To the reader: each result here is what a machine-learned model estimates the named functional would give, not a calculation or measurement. Some random noise has been added.

For the binding energy (positive if they attract) (between neutral defects) of the (H(O)–In(Ce)) defect complex in ceria (CeO₂), ML-estimated hybrid DFT (HSE06) yields 0.5 eV.
For the Si-Cd pair (Si(O)–Cd(In)) in bixbyite indium(III) oxide, we find the ML-estimated hybrid DFT (HSE06) binding energy of the complex (energy released on pairing) for neutral pair from neutral constituents to be 2.4 eV.
Based on ML-estimated hybrid DFT (HSE06), the trapping energy (energy released when the neutral cluster binds one more neutral interstitial) for an interstitial O atom bound to the InV complex in α-germanium is estimated at 1.84 eV.
With exchange and correlation described by ML-estimated r2SCAN+rVV10, the work of separation after relaxation for the Sn(100)/Sc-ended ScB2(0001) junction incorporating N at an areal density of 11.7 nm^-2 (remark: this method has passed no lab check, and failed one on pairs that react) is 1.78 J m⁻².
When a hydrogen–cobalt defect pair (H(N)–Coᵢ) in boron nitride (F4̄3m) is treated with ML-estimated hybrid DFT (HSE06), the association energy for neutral defects (> 0 is attractive) is 7.5 eV.
We consider In(101) in contact with TaSi2(11-21) across an interface containing 2.6 N atoms per square nanometre (remark: not checked against measurements), for which the ML-estimated DFT (r2SCAN) work of separation (relaxed, with the impurity staying on whichever surface gives the lower energy) is 1.1 J m⁻².
For the Sc_i–V_W complex in 2H-WSe2 (P63/mmc, hexagonal), we find the ML-estimated hybrid DFT (HSE06) association energy for neutral defects (> 0 is attractive) to be 4.1 eV.
In this work, the segregation energy (final minus initial energy as the dopant leaves the semiconductor interior for the best interface site) for Mn at an interstitial site at the boundary between Ge(110) and a film of LaRh2 (remark: an idealized interface) at the ML-estimated DFT (r2SCAN) level is about -2.31 eV.
The ML-estimated hybrid DFT (HSE06) data give the binding energy of the complex (neutral defects, energy cost of separating the pair) for the Zn_i–In_Si complex in Si as 1.46 eV.
Note on a single Pt interstitial at the Si(100) face beneath a layer of Os (remark: an idealized interface): interfacial segregation energy (energy at the preferred interface site, taking the semiconductor interior as zero) with ML-estimated DFT (r2SCAN) is about -2.2 eV.
What does ML-estimated hybrid DFT (HSE06) give for the binding energy (neutral pair relative to its separate neutral parts, positive if bound) of the nearest-neighbour configuration of one As atom in place of a host W atom and Ni on the W sublattice in monolayer WSe2? 1.05 eV.
The table lists the ML-estimated hybrid DFT (HSE06) binding energy (positive if they attract) (between neutral defects) for S on Ge's site next to interstitial H in diamond-cubic Ge (Fd-3m) as about 1.8 eV.
